# A fitted model's guesses (not first-principles results)

[ML-DFT-r2SCAN] amorphous Co41In39Si15Ga5 oxide (remark: a learned potential made the glass): low-frequency dielectric constant = 12.7